Machine-learning estimates, not calculations

formula & theory & remark & ideal work of separation (W$_{sep}$) [J m⁻²] \\
\hline
Pm-3m NdZn(100) on a P4/nmm PbBrF(001) substrate & estimated r²SCAN+rVV10 & this method failed a lab check: work of separation & 1.33 \\